Estimates for ideal, clean interfaces

surrogate r2SCAN+rVV10 predicts that P6/mmm SrPd5(10-10) on Fm-3m Co2MnSi(111) has a work of separation of 3.92 J/m².

surrogate r2SCAN+rVV10 predicts that copper diselenide (010)/Nb3Te4(10-10) has a work of separation of 1.18 J/m².

surrogate r2SCAN+rVV10 predicts that Y2BiO2(101)/calcium molybdate (001) (remark: this method failed a lab check: work of separation) has a work of separation of 1.08 J/m².

surrogate r2SCAN+rVV10 predicts that F-43m HfPdSn(110) on I-42d CuGaS2(110) has a work of separation of 1.63 J/m².

surrogate r2SCAN+rVV10 gives indium antimonide (100)/cadmium oxide (100) a work of separation of 0.79 J/m².

surrogate r2SCAN+rVV10 predicts that aluminum nitride (0001)B/potassium chloride (100) has a work of separation of 0.77 J/m².

surrogate r2SCAN+rVV10 gives V3Sb(111)/thulium(0001) a work of separation of 3.25 J/m².

surrogate r2SCAN+rVV10 predicts that chromium monoboride (021)/AuSn4(001) has a work of separation of 2.86 J/m².

surrogate r2SCAN+rVV10 predicts that the interface between gold(001) and Al2SiO5(101) (andalusite structure) (remark: this method failed a lab check: a work of adhesion's change between two substrates) has a work of separation of 0.64 J/m².

surrogate r2SCAN+rVV10 gives holmium monotelluride (100)/tantalum nitride (10-10) (P-62m) a work of separation of 2.46 J/m².

surrogate r2SCAN+rVV10 predicts that Fm-3m Pt(100) on P-43m Cu3TaS4(100) (remark: this method failed a lab check: work of separation) has a work of separation of 1.72 J/m².

surrogate r2SCAN+rVV10 predicts that P-3m1 Ag2F(10-10) on Fm-3m MgO(100) (remark: this method failed a lab check: work of separation) has a work of separation of 1.35 J/m².

surrogate r2SCAN+rVV10 gives scandium vanadate (101)/cubic zinc sulfide (110) a work of separation of 0.63 J/m².

surrogate r2SCAN+rVV10 predicts that bcc tungsten(110)/copper indium sulfide (101) (remark: this method failed a lab check: work of separation) has a work of separation of 2.61 J/m².

surrogate r2SCAN+rVV10 predicts that dimolybdenum carbide (101)/PtAl(111) has a work of separation of 4.06 J/m².

surrogate r2SCAN+rVV10 gives ruthenium(0001)/Th2N2Te(101) (remark: this method failed a lab check: work of separation) a work of separation of 1.47 J/m².

surrogate r2SCAN+rVV10 predicts that platinum manganese (101)/palladium(111) has a work of separation of 4.19 J/m².

surrogate r2SCAN+rVV10 gives tantalum nitride (11-20) (P-6m2)/V3Ge(111) a work of separation of 4.39 J/m².

surrogate r2SCAN+rVV10 predicts that Hf3AlN(021)/hexagonal cobalt(0001) has a work of separation of 4.52 J/m².

surrogate r2SCAN+rVV10 predicts that titanium(0001)/titanium nickel tin (110) (remark: this method failed a lab check: work of separation) has a work of separation of 3.92 J/m².

surrogate r2SCAN+rVV10 gives Pbcn W2C(101) on Pm-3n V3Sn(111) a work of separation of 5.62 J/m².

surrogate r2SCAN+rVV10 predicts that Ta(110) on CoSi(001) (FeSi structure) (remark: this method has passed no lab check, and failed one on pairs that react) has a work of separation of 4.6 J/m².

surrogate r2SCAN+rVV10 predicts that V8N(110)/palladium diselenide (001) (remark: this method failed a lab check: work of separation) has a work of separation of 3.58 J/m².

surrogate r2SCAN+rVV10 gives nickel monosilicide (111)/cubic copper(I) iodide (110) (remark: this method failed a lab check: work of separation) a work of separation of 1.34 J/m².

surrogate r2SCAN+rVV10 predicts that lanthanum fluorosulfide (001)/strontium bismuth tantalate (100) has a work of separation of 1.11 J/m².

surrogate r2SCAN+rVV10 gives TaMoN(001)/Cu3Sn(001) a work of separation of 1.28 J/m².

surrogate r2SCAN+rVV10 gives Ir4Si5(001)/indium monoselenide (0001) (P-6m2) (remark: this method failed a lab check: work of separation) a work of separation of 0.71 J/m².

surrogate r2SCAN+rVV10 predicts that Pbcn Mo2C(010) on P4/mmm MnPd(110) has a work of separation of 3.44 J/m².

surrogate r2SCAN+rVV10 predicts that HoTl(110)/chromium dioxide (100) has a work of separation of 3.54 J/m².

surrogate r2SCAN+rVV10 predicts that bcc tungsten(100)/ThGe(100) has a work of separation of 4.58 J/m².

surrogate r2SCAN+rVV10 predicts that rhodium(110)/SrZnF4(001) (remark: this method failed a lab check: work of separation) has a work of separation of 0.79 J/m².

surrogate r2SCAN+rVV10 gives Nb3Se4(11-20)/germanium monosulfide (100) (remark: this method failed a lab check: work of separation) a work of separation of 0.37 J/m².